Estimates for ideal, clean interfaces

Compound & Method & Interfacial work of separation [J/m^2] \\
\hline
cubic NbN (100)/Ti$_{5}$Al$_{2}$C$_{3}$ (0001) interface & ML-estimated r2SCAN+rVV10 & 3.6 \\